Machine-learning estimates (not first-principles results)

ML-DFT-r2SCAN gives Ba1 N6 [P2₁/m] an electron Frohlich coupling of 5.4.
ML-DFT-r2SCAN predicts that I1 Na1 O6 Ra2 [Fm-3m] has an electron Frohlich coupling of 2.47.
ML-DFT-r2SCAN predicts that O9 Sn2 Sr3 Zr1 [P-3m1] has an electron Frohlich coupling of 2.11.
ML-DFT-r2SCAN gives CaGeMn2O6 [C2/c] an electron Frohlich coupling of 2.66.
ML-DFT-r2SCAN predicts that Ir1 Li1 S2 [R-3m] has an electron Frohlich coupling of 0.73.
ML-DFT-r2SCAN gives Ca1 O6 Sn1 Sr1 Ti1 [Cmm2] an electron Frohlich coupling of 3.08.
ML-DFT-r2SCAN predicts that O4 P1 Rb1 Sr1 [Cmcm] has an electron Frohlich coupling of 3.13.
ML-DFT-r2SCAN gives Ba2 Cl1 Na1 O6 [Cmc2₁] an electron Frohlich coupling of 4.0.
ML-DFT-r2SCAN gives Hf1 Se3 Sr1 [Pnma] an electron Frohlich coupling of 1.53.
ML-DFT-r2SCAN predicts that As2 B2 Ca1 O7 [R32] has an electron Frohlich coupling of 4.1.
ML-DFT-r2SCAN predicts that Br1 Li2 O3 P1 [Pnma] has an electron Frohlich coupling of 2.63.
ML-DFT-r2SCAN gives Cu4 Mg1 O5 [P3m1] an electron Frohlich coupling of 1.30.
ML-r²SCAN+rVV10 and r²SCAN predicts that Dy3 Na7 O9 [P2₁/m] has an electron Frohlich coupling of 2.72.
ML-DFT-r2SCAN predicts that EuClF [P4/nmm] has an electron Frohlich coupling of 2.77.
ML-DFT-r2SCAN predicts that Fr1 H4 Li1 N2 [P6₂22] has an electron Frohlich coupling of 3.07.
ML-r²SCAN+rVV10 and r²SCAN predicts that K1 Na1 S1 [P4/nmm] has an electron Frohlich coupling of 2.06.
ML-r²SCAN+rVV10 and r²SCAN gives CsYS2 [R-3m] an electron Frohlich coupling of 1.87.
ML-DFT-r2SCAN gives Ca1 Cd1 O2 [R-3m] an electron Frohlich coupling of 1.36.
ML-DFT-r2SCAN gives Al1 Be3 Cu1 O5 [P6₃mc] an electron Frohlich coupling of 1.52.
ML-DFT-r2SCAN gives Ag2 Ca1 Se2 [P-3m1] an electron Frohlich coupling of 0.63.
ML-r²SCAN+rVV10 and r²SCAN gives C₁₆H₁₆O₅ [P2₁] an electron Frohlich coupling of 4.0.
ML-r²SCAN+rVV10 and r²SCAN gives Mo1 S2 Se2 W1 [P-1] an electron Frohlich coupling of 0.0224.
ML-DFT-r2SCAN predicts that O5 Ta1 V1 [P4/n] has an electron Frohlich coupling of 2.41.
ML-DFT-r2SCAN predicts that In1 O4 P1 [Pmn2₁] has an electron Frohlich coupling of 2.15.